Rough figures, taken from calculations and perturbed at random.

In the approximate DFT-r2SCAN description of a magnesium–nitrogen defect pair (Mg_{Sc}–N_{O}) in cubic Sc2O3, the pairing energy (positive means attraction) for (Mg_{Sc}–N_{O})^{2+} formed from Mg_{Sc}^{-} + N_{O}^{3+} is about 1.7 eV.
Modelling a copper–oxygen divacancy (v_{Cu}–v_{O}) in cuprite (Cu2O) (remark: the host may rearrange around v_Cu(0)) with approximate DFT-HSE06, one finds that the pairing energy (positive means attraction) for neutral defects is 0.0 eV.
For S in place of Ge or Si at the interface of Si0.5Ge0.5 on Si(001) (0.84×10¹⁴ per cm²) (remark: the alloy is an ordered stand-in), the E_seg (from bulk Si) expected from approximate DFT-r2SCAN is about 0.0 eV.
We report the approximate r2SCAN (Ansatz, on VASP's structure) bulk-to-site segregation energy for Se_Ge at the a-Ti0.62(Si,Ge)0.38/Si0.5Ge0.5 interface (layer 3, site 3, neighbors: 1 Ti + 1 Ge + 2 Si, sample 3) as -2.23 eV.
For crystalline Mo3TaN4 on amorphous ZrO2 (remark: a learned potential made the glass), the approximate DFT-r2SCAN unrelaxed work of adhesion is 2.36 J/m2.
Property: n-type barrier height; system: SiC(110) (F-43m) with a MgB2(10-11) overlayer (remark: this method failed a lab check: a barrier's change between two metals on one substrate); approximate r2SCAN+rVV10 with HSE06 band edges value: -0.16 eV.
Method: approximate DFT-r2SCAN; property: average segregation energy per defect; structure: a Σ = 11 (332) CSL boundary in copper with O inserted in void 1 and S in place of the tightly packed Cu atom; value: -0.21 eV.
Approximate DFT-HSE06 puts the metastable charge-state transition level (-/0) under the CBM for a titanium–hydrogen defect pair (Ti_{Hf}–H_{i}) in ordered Hf0.5Zr0.5O2 (Pc, No. 7, chemically ordered alloy) at about 1.0 eV.
With approximate DFT-HSE06, the pairing energy (positive means attraction) for (B_{C}–O_{C})^{0} formed from B_{C}^{-} + O_{C}^{+} for B on C's site next to O on C's site in 4H-SiC (P63mc) is 0.54 eV.
The value we adopt for the approximate DFT-r2SCAN maximum E_saddle among steps that move the dopant of Ti migration by the vacancy mechanism in CoSi2 (Fm-3m, fluorite-type, on Co's site, paired with a vacancy of Co) is 2.30 eV.
For reference, the approximate DFT-HSE06 barrier to long-range migration in three dimensions for phosphorus hopping between interstitial positions in zincblende ZnS (F-43m, No. 216, q = -1) is about 1.5 eV.
The value we adopt for the approximate PBE0 charge-state transition level (3-/2-) referenced to the VBM of a magnesium–tungsten defect pair (Mg_{Hf}–W_{Hf}) in ordered Hf0.5Zr0.5O2 (Pc, No. 7, chemically ordered alloy) is 5.15 eV.
With exchange and correlation described by approximate r2SCAN+rVV10 with HSE06 band edges, the valence band offset ΔE_v (positive if lower in BN) for BN on PtTeSe (remark: this method failed a lab check: barrier for holes) is 1.32 eV.
The predicted metastable charge-state transition level (0/+) referenced to the VBM for oxygen substituting for nitrogen (O_{N}) in AlN, using approximate DFT-HSE06, is 5.46 eV.
Note that the approximate PBE0 pairing energy (positive means attraction) for (Li_{Ga}–N_{O})^{2+} formed from Li_{Ga}^{0} + N_{O}^{2+} for a lithium–nitrogen defect pair (Li_{Ga}–N_{O}) in beta-Ga2O3 is 3.52 eV.
Result for a Ga2AsP(001) [zincblende (100)]/Al5C3N(0001) junction, approximate r2SCAN+rVV10 with HSE06 band edges level, valence band offset ΔE_v (positive if lower in Al5C3N): 1.32 eV.
In approximate HSE06 with spin–orbit coupling, the valence band offset ΔE_v (positive if lower in Al0.5625Ga0.4375As0.4375Sb0.5625) associated with the Al0.3125In0.6875As/Al0.5625Ga0.4375As0.4375Sb0.5625 heterojunction, strained to InP (001) is about -0.3 eV.
With approximate r2SCAN (VASP, unrelaxed, cutoff ev: 450, datasets: semicore, k points: 2), the bulk-to-site segregation energy for Se for Si in the film (site 13, with 6 Ti and 1 Si as neighbours) at a contact of amorphous Ti0.50Si0.50 on Si, sample 8 is about -2.5 eV.
